Machine-learning estimates:

With ML-DFT (r2SCAN), we obtain for Au3Ge2Bi2 in I4/m an interband ε2 (1.5 eV) of 37.8. Calculations on intermetallic La3Ni6Zn2 in Im-3m, cubic with ML-DFT (r2SCAN) yield an interband ε2 (1.5 eV) of 35.0. With ML-DFT (r2SCAN), we obtain for the magnesium cobalt silicide Mg20Co7Si in Pm, monoclinic an interband ε2 (1.5 eV) of 31.9. With ML-DFT (r2SCAN), we obtain for intermetallic Ba3Zr2Sn3 in Pmmm, orthorhombic an interband ε2 (1.5 eV) of 15.6. With ML-DFT (r2SCAN), we obtain for intermetallic HfFeIrGa in F-43m, cubic an interband ε2 (1.5 eV) of 21.8. With ML-DFT (r2SCAN), we obtain for Zr8Ti35Nb5 in P4/mmm an interband ε2 (1.5 eV) of 27.5. With ML-DFT (r2SCAN), we obtain for intermetallic LaSr2CaPd in P4/mmm, tetragonal an interband ε2 (1.5 eV) of 15.1. Calculations on the tin silicide SnSi3 in Pm-3m, cubic with ML-DFT (r2SCAN) yield an interband ε2 (1.5 eV) of 16.9.